Estimated by a model fitted to DFT

We ran surrogate HSE06 on the H_i-Mo_i complex in molybdenite (MoS2) (P63/mmc) (remark: shallow levels aren't counted) and found that its transition level for +1/0 relative to the VBM is 1.26 eV.